- hexagonal MoIn₁₅Al₁₆Sb₃₂ in P6₃mc: ML-r2SCAN+rVV10 predicted band gap 0.24 eV
- Sc8Zn2CoNi3 in Fm-3m: ML-r2SCAN meta-GGA predicted band gap 0.00 eV
- Sc3InTe6 in R3, V on Sc's site: ML-HSE06 hybrid DFT (remark: further charges may be stable) E(0/-) - E_VBM 0.41 eV
- P6₃/mmc Zr₃Al₃C₅ (0001) on P2/c ScTaO₄ (111̄): ML-r2SCAN+rVV10 with HSE06 band edges (remark: this method failed a lab check) n-type barrier height 1.07 eV
- LuNb13N in P4/nmm, (110) surface: ML-r2SCAN meta-GGA electron work function 4.35 eV
- CaTb2O(PO4)2 in Pnma: ML-r2SCAN+U and HSE06 ε(0) 10.2
- P3121 GeO2(10-11) on P-3m1 Ag2BaS2(0001): ML-r2SCAN+rVV10 with HSE06 band edges VBM of the film relative to the substrate -2.67 eV
- monoclinic Tl₂CaNpS₄ in P2/m: ML-G0W0 with spin-orbit coupling predicted band gap 1.69 eV
- Zr(0001) on RuO2(101) (rutile structure): ML-r2SCAN+rVV10 (remark: this method failed a lab check) ideal work of separation (W_sep) 5.88 J/m^2
- rhombohedral RbNdS₂ in R3̄m, Mg-for-Nd substitution: ML-HSE06 hybrid DFT (remark: further charges may be stable; 4f levels left out) E(0/-) - E_VBM 0.64 eV
- F-43m ZnSe(110) on Fm-3m PbTe(110), fit 2: ML-r2SCAN+rVV10 with HSE06 band edges VBM of the film relative to the substrate -0.83 eV
- monoclinic Ag₂ZrSeS₂ in C2/m, Se vacancy, under the most favorable growth conditions for the defect: ML-r2SCAN with HSE06 band edges (remark: further charges may be stable) E_form (EF at midgap) 2.03 eV
- P3₁12 V₆C₅ (0001) on Pnma LaYO₃ (110): ML-r2SCAN+rVV10 with HSE06 band edges (remark: this method failed a lab check) n-type barrier height 2.90 eV
- rhombohedral CsRhS₂ in R3̄m: ML-HSE06 hybrid DFT predicted band gap 2.02 eV
- hexagonal Rh₂PtGeBi₂ in P6₃/mmc: ML-r2SCAN meta-GGA modulus of rigidity 36.9 GPa
- trigonal Hf₃₀N₃₁ in P3m1: ML-r2SCAN meta-GGA modulus of rigidity 172 GPa
- VNi₃–β-Ga₂O₃ (001) interface: ML-r2SCAN meta-GGA specific interface energy γi 1.45 J/m^2
- amorphous 33.1Al₂O₃-28.2Sc₂O₃-38.7SiO₂ (mol%): ML-r2SCAN meta-GGA (remark: a learned potential made the glass) energy of formation (E_form) -3.27 eV per atom
- Sc3O2F5 in Pnma: ML-r2SCAN meta-GGA hole effective mass mp* 2.69 m₀
- monoclinic BaZnAl₃PtTl₂In₂ (101) in Pm: ML-GGA-PBEsol γ_surf 0.72 J/m^2
- bilayer of TiBr₂: ML-r2SCAN+rVV10 (remark: this method failed a lab check) interfacial work of separation 0.201 J/m^2
- Pd, dilute Nb dopant: ML-r2SCAN meta-GGA ΔH_sol (elemental solute reference) -2.61 eV
- monoclinic Ti₂IrN in C2/m: ML-GGA-PBEsol predicted band gap 0.00 eV
- HoCuS2 in Pnma, Zr on Ho's site: ML-r2SCAN with HSE06 band edges (remark: further charges may be stable; 4f levels left out) E(+/0) - E_VBM 1.84 eV
- KMoS2 in P2/m: ML-r2SCAN meta-GGA (remark: without LO-TO splitting) highest-frequency Γ mode without LO–TO splitting 379 cm-1
- Al0.9375Ga0.0625As0.1875P0.8125/Al0.3125Ga0.6875P on GaP(110): ML-HSE06 with spin–orbit coupling (remark: this method failed a lab check) VBM of the first layer relative to the second layer -0.18 eV
- Ni (100)–ML InSe interface: ML-r2SCAN+rVV10 with HSE06 band edges (remark: this method failed a lab check) n-type barrier height 0.58 eV
- hexagonal SrRh₆B₄ in P6/mmm: ML-r2SCAN meta-GGA modulus of rigidity 96 GPa
- orthorhombic Y₂ZnNiSe₅ in Cmc2₁: ML-r2SCAN meta-GGA ε_inf 9.6
- tetragonal Hf₈Pd₃Cu in P4/mmm: ML-r2SCAN, quasi-harmonic to first order r2SCAN-calculated average linear thermal expansivity at room temperature 8.5 ppm/K
- LaGaO3/NaSbO3 on KTaO3(001): an ML model of a dielectric-dependent hybrid with spin–orbit coupling (remark: this method failed a lab check) CBM of the second layer relative to the first layer -3.26 eV
- P4₂/mnm IrO₂ (100)/R3̄m Ba₂NF (101̄4): ML-r2SCAN+rVV10 (remark: this method failed a lab check) separation work 2.06 J/m^2